{"compound": "(02-1) triclinic Ba4AlSe5 surface", "space_group": "P-1", "method": "ML-RPBE", "adsorption energy of H by RPBE [eV]": 0.1}
{"compound": "K(110)/CaSnO3(001)", "method": "ML-r2SCAN+rVV10", "remark": "this method failed a lab check", "work of separation [J/m²]": 1.0}
{"compound": "monoclinic AgTa(PO4)2", "space_group": "C2/m", "method": "ML-r2SCAN meta-GGA", "electron effective mass [m_e]": 1.6}
{"compound": "melt-quenched amorphous Co-Ga (16 at.% Ga, balance Co)", "method": "ML-r2SCAN meta-GGA", "remark": "a learned potential made the glass; the modulus is about 15% above a fully relaxed glass's", "Young's modulus [GPa]": 143}
{"compound": "largely disordered Ba3Mo electrode on a-Al2O3", "method": "ML-r2SCAN meta-GGA", "remark": "a learned potential made the glass; this method failed a lab check", "effective work function [eV]": 3.1}
{"compound": "tetragonal Ta4Ru5Al", "space_group": "P4/mmm", "method": "ML-r2SCAN meta-GGA", "bulk modulus [GPa]": 257}
{"compound": "(01-1) triclinic PbHo2Te4 surface", "space_group": "P-1", "method": "ML-r2SCAN+rVV10", "surface energy [J/m2]": 0.4}
{"compound": "orthorhombic LiMgFeO3", "space_group": "Pmmm", "system": "neutral point defect V(O), O-rich conditions", "method": "ML-r2SCAN+U", "formation energy [eV]": 4.7}
{"compound": "glassy scandium tantalum silicon oxide (Sc0.43Ta0.42Si0.15O1.995)", "method": "an ML model of a learned potential", "density [g/cm³]": 5.3}
{"compound": "orthorhombic Na2NiO2", "space_group": "Immm", "system": "neutral point defect V(Na), Na-rich conditions", "method": "ML-r2SCAN+U", "formation energy [eV]": 2.4}
{"compound": "amorphous As16Ge7Ga9S68", "method": "an ML model of a learned potential", "density [g/cm³]": 2.8}
{"compound": "Er2Pt on In2AsP(001)", "method": "ML-r2SCAN with HSE06 band edges", "remark": "this method failed a lab check; 4f levels left out", "electron barrier [eV]": -0.3}
{"compound": "orthorhombic RbAg2Cl3", "space_group": "Immm", "method": "ML-r2SCAN+rVV10", "electron effective mass [m_e]": 0.4}
{"compound": "LaGaO3/PbHf0.5Ti0.5O3 on SrSnO3(001)", "method": "an ML model of a dielectric-dependent hybrid+SOC", "remark": "this method failed a lab check", "hole barrier from the first layer into the second [eV]": -0.9}
{"compound": "La3Sc3Se4S4", "space_group": "P63/m", "method": "ML-r2SCAN+rVV10", "bulk modulus [GPa]": 67}
{"compound": "Tl2NaSnCl6", "space_group": "Fm-3m", "system": "at 300 K", "method": "ML-r2SCAN+U+rVV10", "isotopically pure lattice thermal conductivity [W/(m K)]": 0.4}
{"compound": "TcNb electrode on a-HfO2", "method": "ML-r2SCAN meta-GGA", "remark": "a learned potential made the glass", "unrelaxed work of separation [J/m²]": 2.9}
{"compound": "(0001) hexagonal Hf6MnBi2 surface", "space_group": "P-62m", "method": "ML-r2SCAN meta-GGA", "work function [eV]": 3.5}
{"compound": "tetragonal ordered Cd0.8Zn0.2Se", "space_group": "I-4", "method": "ML-HSE06 hybrid DFT", "electronic permittivity": 6.1}
{"compound": "CdZnSi2P4", "space_group": "I-4", "system": "Ge on P's site, in the growth that favours it most", "method": "ML-r2SCAN with HSE06 band edges", "remark": "further charges may be stable", "formation energy with Fermi level in mid gap [eV]": 1.0}
{"compound": "MnFeAlGa", "space_group": "F-43m", "system": "(110) surface", "method": "ML-r2SCAN meta-GGA", "surface energy [J/m2]": 1.4}
{"compound": "Ca6ZrSe8", "space_group": "Fm-3m", "method": "ML-G0W0 with spin-orbit coupling", "predicted band gap [eV]": 3.2}
{"compound": "cubic MgNi3N", "space_group": "Pm-3m", "system": "neutral point defect V(Mg), Mg-rich conditions", "method": "ML-r2SCAN meta-GGA", "formation energy [eV]": 2.2}
{"compound": "(31-1) monoclinic lithium perrhenate surface", "space_group": "C2/m", "method": "ML-r2SCAN+rVV10", "surface energy [J/m2]": 0.3}